Estimates, from a fitted model

# ML-estimated lattice constant c [nm]; ML-estimated Debye temperature [K]; ML-estimated energy of formation [eV per atom]; ML-estimated melting point [K]
Rb2PdBr4F2 (I4/mmm) | 1.03, 140, -1.46, 611
LiScW3O8 (P3m1, no. 156) | 0.95, 433, -2.46, 1766
DySi2Fe2 (I4/mmm, no. 139) | 1.02, 421, -0.61, 1833
Zn2Eu3P4Ag2 (P-3m1, no. 164) | 1.06, 267, -0.88, 1382
TbSiRu (I4/mmm) | 0.71, 313, -0.84, 1989
Hf0.99Zr0.01SiO4 (I41/amd) | 0.60, 619, -3.56, 2220
Eu4Ga4SiSe12 (P-421c) | 0.84, 208, -1.36, 1270
Fe2Si2O (I4/mmm, no. 139) | 0.89, 537, -0.81, 1533
Fe1.8509Ca0.1181P0.0187O3 (R-3c, no. 167) | 1.66, 582, -1.81, 1705
BaPPt3 (I41md) | 0.74, 187, -0.87, 1670
YbCoAs (P63/mmc) | 0.67, 254, -0.89, 1580
YFeAsO (P4/nmm, no. 129) | 0.83, 340, -1.97, 1837
FeIn2 (I4/mcm) | 0.52, 258, 0.03, 933
Ni1.4Co0.6P (P-62m, no. 189) | 0.346, 400, -0.55, 1304
DyGa2Ge2 (I4/mmm) | 0.84, 272, -0.47, 1059
CsO2Tl (R-3m, no. 166) | 1.92, 213, -1.13, 1236
Zr3Co3TeP2O14 (P321, no. 150) | 0.71, 427, -2.57, 1584
Re0.93Ru0.07 (P63/mmc, no. 194) | 0.65, 417, -0.06, 3186
K2ZnB4H20N4 (I41/a, no. 88) | 1.12, 327, -0.31, 552
KCu6S4 (I4/mmm, no. 139) | 1.06, 253, -0.45, 1142
YbZn2Si2 (I4/mmm) | 0.89, 325, -0.39, 1236
TeAuSn (P63mc, no. 186) | 0.79, 167, -0.17, 826
La0.95Ho0.05Sb2Au0.913 (P4/nmm, no. 129) | 1.10, 219, -0.84, 1414
Y8S (P-62m) | 0.56, 242, -0.54, 1643
CuAl0.6Ga0.4Te2 (I-42d) | 1.28, 229, -0.42, 1162
K2Eu2Sb2O7 (P-3m1, no. 164) | 0.89, 273, -2.40, 1356
Ti0.942Fe1.702Ni0.2Mo0.156 (P63/mmc, no. 194) | 0.94, 474, -0.27, 1607
Re0.79W0.21 (P63/mmc, no. 194) | 0.54, 361, 0.00, 3134
CsCd2As2 (I4/mmm, no. 139) | 1.41, 181, -0.41, 1108
YPt5 (P6/mmm, no. 191) | 0.423, 280, -0.58, 2219
NiPOs (P-62m, no. 189) | 0.346, 344, -0.37, 1663
NaSr3C2Cl3O7 (P32) | 0.85, 327, -2.45, 1132